Calculated results with some random noise added

crystal  space group  case  functional  remark  result
rutile SnO2  P42/mnm  Al on Sn's site next to Zn on Sn's site  approximate HSE  -  pair binding energy for Al_Sn′ + Zn_Sn′ ⇌ (Al_Sn-Zn_Sn)′′ (positive if bound) -0.07 eV
α-quartz SiO2  P3221  Al on Si's site next to C on Si's site  approximate HSE  -  pair binding energy for Al_Si× + C_Si• ⇌ (Al_Si-C_Si)• (positive if bound) 0.77 eV
carbon  Fd3̄m  interstitial carbon adjacent to hydrogen at an interstitial site  approximate HSE  -  pair binding energy for Cᵢ× + Hᵢ× ⇌ (Cᵢ-Hᵢ)× (positive if bound) 4.15 eV
4H-silicon carbide  -  substitutional arsenic on the silicon site adjacent to substitutional nitrogen on the carbon site  approximate HSE  -  pair binding energy for n-type limit, E_F = E_c (positive if bound) 1.49 eV
h-boron nitride  P6₃/mmc  boron antisite on the nitrogen site adjacent to substitutional oxygen on the nitrogen site  approximate HSE  -  pair binding energy for neutral defects (positive if bound) 2.06 eV
monoclinic zirconium dioxide  -  substitutional nitrogen on the oxygen site adjacent to substitutional nitrogen on the oxygen site  approximate HSE  -  pair binding energy for neutral defects (positive if bound) 2.37 eV
theta-aluminum oxide  -  substitutional nitrogen on the oxygen site adjacent to hydrogen at an interstitial site  approximate HSE  -  pair binding energy for N_O′ + Hᵢ• ⇌ (N_O-Hᵢ)× (positive if bound) 2.31 eV
2H-molybdenum disulphide  P6₃/mmc  substitutional chlorine on the sulfur site adjacent to substitutional oxygen on the sulfur site  approximate HSE  -  pair binding energy for Cl_S• + O_S× ⇌ (Cl_S-O_S)• (positive if bound) 0.02 eV
HfZrO4  Pc  C on O's site next to a vacancy of O, an ordered alloy  approximate HSE  -  pair binding energy for C_O′′ + V_O′′ ⇌ (C_O-V_O)′′′′ (positive if bound) 0.49 eV
zinc-blende gallium(III) arsenide  -  substitutional sulfur on the arsenic site adjacent to substitutional sulfur on the arsenic site  approximate HSE  the host may rearrange around S_As–S_As(0)  pair binding energy for n-type limit, E_F = E_c (positive if bound) 0.23 eV
rhombohedral LAO  R3̄c  substitutional calcium on the lanthanum site adjacent to substitutional nitrogen on the oxygen site  approximate HSE  -  pair binding energy for Ca_La′ + N_O× ⇌ (Ca_La-N_O)′ (positive if bound) -0.29 eV
zinc-blende SiGe  F-43m  vacancy of Ge next to a vacancy of Si, an ordered alloy  approximate HSE  v_Ge–v_Si can rearrange into a lower defect; v_Ge(0) can rearrange into a lower defect  pair binding energy for V_Ge× + V_Si′ ⇌ (V_Ge-V_Si)′ (positive if bound) 1.88 eV
wurtzite GaN  P63mc  Fe on Ga's site next to Zn on Ga's site  approximate HSE  -  pair binding energy for Fe_Ga× + Zn_Ga′ ⇌ (Fe_Ga-Zn_Ga)′ (positive if bound) 0.28 eV
cubic Sc2O3  Ia-3  Al on Sc's site next to Al on Sc's site  approximate HSE  -  pair binding energy for neutral defects (positive if bound) -0.23 eV
monoclinic hafnia  P2₁/c  substitutional tin on the hafnium site adjacent to lithium at an interstitial site  approximate HSE  some electrons of Li_i(-1) may be the host's own  pair binding energy for n-type limit, E_F = E_c (positive if bound) 0.41 eV
β-gallium(III) oxide  C2/m  substitutional lithium on the gallium site adjacent to substitutional titanium on the gallium site  approximate HSE  -  pair binding energy for Li_Ga× + Ti_Ga• ⇌ (Li_Ga-Ti_Ga)• (positive if bound) 0.41 eV
silicon-I  -  substitutional arsenic dopant adjacent to fluorine at an interstitial site  approximate HSE  -  pair binding energy for As_Si• + Fᵢ′ ⇌ (As_Si-Fᵢ)× (positive if bound) 0.43 eV
hexagonal lanthana  P3̄m1  substitutional aluminum on the lanthanum site adjacent to substitutional yttrium on the lanthanum site  approximate HSE  -  pair binding energy for E_F = E_v + E_g/2 (positive if bound) 0.31 eV
wurtzite AlN  P63mc  Mg on Al's site next to Zr on Al's site  approximate HSE  -  pair binding energy for neutral defects (positive if bound) 4.44 eV
rock-salt magnesia  -  substitutional aluminum on the magnesium site adjacent to substitutional gallium on the magnesium site  approximate HSE  -  pair binding energy for E_F = E_v + E_g/2 (positive if bound) -0.35 eV
β-silicon nitride  P6₃/m  substitutional phosphorus on the silicon site adjacent to hydrogen at an interstitial site  approximate HSE  -  pair binding energy for P_Si• + Hᵢ′ ⇌ (P_Si-Hᵢ)× (positive if bound) 1.41 eV
cubic indium(III) phosphide  F4̄3m  substitutional oxygen on the phosphorus site adjacent to substitutional silicon on the indium site  approximate HSE  -  pair binding energy for neutral defects (positive if bound) 1.27 eV
sinoite (disilicon dinitride oxide)  -  nitrogen antisite on the oxygen site adjacent to a nitrogen antisite on the oxygen site  approximate HSE  -  pair binding energy for N_O× + N_O× ⇌ (N_O-N_O)× (positive if bound) 0.6 eV
calcium fluoride  Fm3̄m  substitutional yttrium on the calcium site adjacent to hydrogen at an interstitial site  approximate HSE  -  pair binding energy for Y_Ca• + Hᵢ′ ⇌ (Y_Ca-Hᵢ)× (positive if bound) 0.9 eV